1. MoSi2(110)–monolayer phosphorene interface: ML-r2SCAN+rVV10 unrelaxed work of separation 1.70 J/m²